Estimated by a model fitted to DFT

Task: estimate the surrogate HSE06 result for the first-neighbour pair formed by one Te atom in place of a host Si atom and one K atom in place of a host Si atom in zinc-blende SiC (remark: shallow levels aren't counted).
Answer: thermodynamic charge transition level (+2/+1) from the valence band 0.19 eV

Task: estimate the ML-predicted HSE06 result for a pair made of an interstitial vanadium atom and a W-on-Hf substitution in monoclinic hafnium oxide [P2₁/c, No. 14] (remark: shallow levels aren't counted).
Answer: trap level Et − Ev (+1/0) 3.93 eV

Q: What does ML-estimated HSE06 give for the nearest-neighbour configuration of an empty Zr lattice site and one Mn atom in place of a host Zr atom in HfZrO4 [Pc] (an ordered alloy) (remark: shallow levels aren't counted)?
A: The ε(-5/-6) above the valence band maximum is 3.5 eV.

Q: What does estimated HSE06 give for the nearest-neighbour configuration of a vacancy on the O sublattice and a single O vacancy in monoclinic ZrO2 (remark: shallow levels aren't counted)?
A: The thermodynamic +4/+3 level above the valence band is 3.44 eV.

Task: estimate the ML-hybrid DFT (HSE06) result for C on O's site next to interstitial vanadium (V, which isn't a vacancy) in theta-Al2O3 [C2/m] (remark: shallow levels aren't counted).
Answer: transition level ε(0/1-) measured from the VBM 5.1 eV

Task: estimate the ML-estimated HSE06 result for the nearest-neighbour pair of Al occupying one Ga site and one Cr atom in an interstitial position in wurtzite GaN [P63mc] (remark: shallow levels aren't counted).
Answer: location of ε(+3/+2) above the valence band edge 0.58 eV

Task: estimate the estimated HSE06 result for the Mn_i defect as a nearest neighbour of one Cr atom in an interstitial position in silicon (remark: shallow levels aren't counted).
Answer: location of ε(+2/+1) above the valence band edge 0.37 eV

Task: estimate the estimated HSE06 result for indium in place of one magnesium atom next to a V_O vacancy in rock-salt MgO (remark: shallow levels aren't counted).
Answer: +1/0 level, VBM-referenced 5.75 eV

Task: estimate the estimated HSE06 result for the Re_Ga-V_P pair in 3C-GaP (remark: shallow levels aren't counted).
Answer: transition level above valence band (+2/+1) 0.27 eV

Q: What does surrogate HSE06 give for Nb substituting for Zn paired with the F_O substitutional defect at nearest-neighbour distance in wurtzite ZnO (remark: shallow levels aren't counted)?
A: The (+3/+2) level measured from the valence band maximum is 1.51 eV.

Task: estimate the estimated HSE06 result for molybdenum on the gallium site beside a C_O substitution in β-Ga2O3 (remark: shallow levels aren't counted).
Answer: thermodynamic charge transition level (+4/+3) from the valence band 1.63 eV

Q: What does estimated HSE06 give for the nearest-neighbour configuration of C at a site normally held by O and P on the Ge sublattice in argutite (GeO2) (remark: shallow levels aren't counted)?
A: The transition level above valence band (+7/+5) is 0.32 eV.

Task: estimate the estimated HSE06 result for Se on Ge's site next to Te on Ge's site in Ge-I (remark: shallow levels aren't counted).
Answer: (+2/+1) level measured from the valence band maximum 0.52 eV

Task: estimate the ML-estimated HSE06 result for Be on Si's site next to a vacancy of N in beta-Si3N4 (remark: shallow levels aren't counted).
Answer: location of ε(-1/-2) above the valence band edge 4.85 eV

Q: What does ML-estimated HSE06 give for Sc at a site normally held by Ge with the Be_i defect as its nearest neighbour in SiGe, ordered as zinc blende (the real alloy is random) (remark: shallow levels aren't counted)?
A: The ε(+1/-1) − E_V is 0.75 eV.

Task: estimate the ML-predicted HSE06 result for Fe on Ti's site next to Fe on Ti's site in tetragonal SrTiO3 (remark: shallow levels aren't counted).
Answer: -3/-4 charge-state transition energy above the VBM 3.33 eV

Task: estimate the ML-predicted HSE06 result for the W_La substitutional defect adjacent to O substituting for La in hexagonal La2O3 (remark: shallow levels aren't counted).
Answer: ε(-4/-5) above the valence band maximum 4.84 eV

Task: estimate the ML-estimated HSE06 result for F on the S sublattice in the first coordination shell of substitutional Sc on the Mo site in 2H-MoS2 [P63/mmc] (remark: shallow levels aren't counted).
Answer: (-1/-2) level measured from the valence band maximum 1.2 eV

Q: What does estimated HSE06 give for the nearest-neighbour configuration of Se on the O sublattice and C at a site normally held by Zr in zircon (ZrSiO4) (remark: shallow levels aren't counted)?
A: The transition level above valence band (-3/-4) is 5.88 eV.

Task: estimate the ML-HSE06 result for the nearest-neighbour configuration of a single Si atom replacing B and the C_i defect in cubic BN (remark: shallow levels aren't counted).
Answer: thermodynamic charge transition level (0/-1) from the valence band 3.7 eV

Q: What does estimated HSE06 give for B on C's site next to vanadium (V, which isn't a vacancy) on C's site in C [Fd-3m] (remark: shallow levels aren't counted)?
A: The acceptor level (0/1-) above Ev is 4.09 eV.

Q: What does ML-HSE06 give for a single Hf atom replacing Al as a nearest neighbour of an extra Ni atom between lattice sites in wurtzite AlN (remark: shallow levels aren't counted)?
A: The ε(+2/+1) − E_V is 1.81 eV.

Q: What does ML-estimated HSE06 give for a single S atom replacing Sb immediately neighbouring a single Be interstitial in zinc-blende GaSb [F-43m] (remark: shallow levels aren't counted)?
A: The ε(+1/-1) above the valence band maximum is 0.72 eV.